Compound & Method & Remark & Interfacial work of separation [J/m²] \\
\hline
orthorhombic perovskite-structured NaTaO3(120) covered by Pd(111) & ML-r2SCAN+rVV10 & this method failed a lab check & 0.86 \\
C(001) (diamond type) covered by Mo(110) & ML-r2SCAN+rVV10 & this method failed a lab check & 4.42 \\
C49-structured ZrSi2(001) covered by Cu(111) & ML-r2SCAN+rVV10 & this method failed a lab check & 2.92 \\
TiSi-terminated Mn5Si3-structured Ti5Si3(10−11) covered by CuPd(110) & ML-r2SCAN+rVV10 & this method failed a lab check & 3.81 \\